Predictions of a model fitted to DFT for real and hypothetical materials:

MnCo5Zn6 [Immm] | ML-r²SCAN | estimated band gap: 0.00 eV